Surrogate-model predictions for real and hypothetical materials.

Within ML-r²SCAN, ordered GdMg0.5Zn0.5TaO5 [P1] is found to have an electronic permittivity of 4.33.

The (100) surface of MgS2 [Pbca] was studied in ML-RPBE, where its adsorption energy of Cl by RPBE equals 0.22 eV.